- Lu4BS3 (space group P-6m2, no. 187): ML-DFT-r2SCAN 633 nm reflectance 39 %
- Ge4SbSe3 (space group I4/mmm, no. 139): ML-r2SCAN+rVV10 633 nm reflectance 72 %
- Ba3Li4Er3Th2Au20 (space group I4/mmm): ML-DFT-r2SCAN 633 nm reflectance 60 %
- Pt15Zn (space group Pm-3m, no. 221): ML-DFT-r2SCAN 633 nm reflectance 77 %
- Y4ZnIn (space group P4/mmm, no. 123): ML-DFT-r2SCAN 633 nm reflectance 50 %
- TiHf8Mo3 (space group P3m1): ML-DFT-r2SCAN 633 nm reflectance 55 %
- La3Ti6Zn3Co2Ir (space group Cmmm, no. 65): ML-DFT-r2SCAN 633 nm reflectance 56 %
- Mg4Ga5Bi (space group Pmmm): ML-DFT-r2SCAN 633 nm reflectance 81 %
- ThInGa (space group P3m1, no. 156): ML-DFT-r2SCAN 633 nm reflectance 52 %
- Y2PdSi3 (space group Cm, no. 8): ML-DFT-r2SCAN 633 nm reflectance 53 %
- GaCrB (space group P3m1): ML-DFT-r2SCAN 633 nm reflectance 54 %
- CaAgP (space group P-62m, no. 189): ML-DFT-r2SCAN 633 nm reflectance 37 %
- Ag5Zn4Fe (space group P4/mmm): ML-DFT-r2SCAN 633 nm reflectance 75 %
- CaIrAgAu (space group F-43m, no. 216): ML-DFT-r2SCAN 633 nm reflectance 64 %
- Y2Zr3Ag (space group P63/mmc, no. 194): ML-DFT-r2SCAN 633 nm reflectance 60 %
- Mg2CuSi2 (space group C2/m, no. 12): ML-DFT-r2SCAN 633 nm reflectance 46 %
- Nb8Zn8Cr8Cu7Ag (space group Fmmm, no. 69): ML-DFT-r2SCAN 633 nm reflectance 58 %
- Ca2Mg10Zn15Ag4 (space group Imm2): ML-DFT-r2SCAN 633 nm reflectance 77 %
- La4Zr3GaGeN2 (space group Cmcm, no. 63): ML-DFT-r2SCAN 633 nm reflectance 50 %
- Sr2NiGa4Ge3 (space group P-4m2, no. 115): ML-DFT-r2SCAN 633 nm reflectance 57 %
- Pt8Ge2B (space group C2/m, no. 12): ML-DFT-r2SCAN 633 nm reflectance 58 %
- Sr3Al6InBi2 (space group R-3m, no. 166): ML-DFT-r2SCAN 633 nm reflectance 61 %
- Sc6As2Te3S (space group C2/m): ML-DFT-r2SCAN 633 nm reflectance 33 %
- Sc6AsSe3S2 (space group C2/m, no. 12): ML-DFT-r2SCAN 633 nm reflectance 42 %